Machine-learning estimates, not calculations

ML-estimated HSE06 gives P substituting for Hf next to a Cu interstitial in baddeleyite-type HfO2 (remark: shallow levels aren't counted) an energy of the +3/+2 transition above the valence band top of 2.15 eV.